However they are worded, all statements below give machine-learned estimates of the named method's results, not calculations or measurements. Some random noise has been added.

The ML-estimated hybrid DFT (HSE06) result for the association energy for neutral defects (energy released on pairing) of the complex formed by a vanadium substitutional on Sc and a Si substitutional on Sc in cubic Sc2O3 is 0.1 eV.
For an interface between TaC and Ge (100) containing substitutional Bi (remark: an idealized interface), the ML-estimated DFT (r2SCAN) best-site segregation energy is about -0.9 eV.
Q: What is the ML-estimated hybrid DFT (HSE06) E_bind (> 0 is attractive) for neutral defects for the Co_{i}–Ti_{i} pair in cubic BN (boron nitride) (F-43m, cubic)? A: about 3.8 eV.
As for a cluster of two P substituted next to a vacancy in Ge after capturing an interstitial B atom (remark: all defects neutral), the interstitial-to-cluster binding energy with ML-estimated hybrid DFT (HSE06) comes out at 4.4 eV.
ML-estimated DFT (r2SCAN) segregation energy per dopant atom for TiCu on Si (100) with the N_i defect at the interface (remark: an idealized interface): about -2.3 eV.
The ML-estimated hybrid DFT (HSE06) functional places the binding energy (positive if they attract) (between neutral defects) for a defect pair of a F interstitial defect and B on the Zn site in zinc blende ZnS at about 3.6 eV.
For a vanadium interstitial next to a Li interstitial in monoclinic zirconia, ML-estimated hybrid DFT (HSE06) gives the association energy (neutral pair from neutral constituents, energy cost of separating the pair) as 0.58 eV.
Method: ML-estimated hybrid DFT (HSE06); property: total binding energy (fully separated minus clustered, neutral charge states throughout); structure: a vacancy with three B on neighbouring lattice sites in diamond cubic Si; value: 1.9 eV.
